According to ML-r2SCAN+rVV10, P4/nmm PaAs2(001) on Fd-3m LuRh2(110) (remark: this method failed a lab check) has a separation work of 3.08 J m-2. At the ML-r2SCAN+rVV10 level, tetragonal Hf$_5$Te$_4$ (110)/tetragonal WO$_3$ (001) (remark: this method failed a lab check) shows a separation work of 1.41 J m-2.